Estimated by a model fitted to DFT

Crystal, Method, Remark, W_sep [J m⁻²]
Fm-3m Rh(100) on R-3m KLaTe2(11-20), ML-estimated r2SCAN+rVV10, this method failed a lab check: work of separation, 1.96
ScCl3 (0001) grown on hexagonal GaN (0001)A, ML-estimated r2SCAN+rVV10, -, 1.02
Im-3m V(100) on P3121 Te(10-10), ML-estimated r2SCAN+rVV10, this method failed a lab check: work of separation, 3.06
Be (10-11) grown on K2Pt (111), ML-estimated r2SCAN+rVV10, this method failed a lab check: work of separation, 0.62